Neural-network predictions (not simulated directly).

When Re2GaC [R-3m] is calculated with ML-r²SCAN, the Im ε_inter at ħω = 5 eV is 13.7.
We ran ML-r²SCAN on SmCoAs [P63/mmc] and found that its Im ε_inter at ħω = 5 eV is 9.1.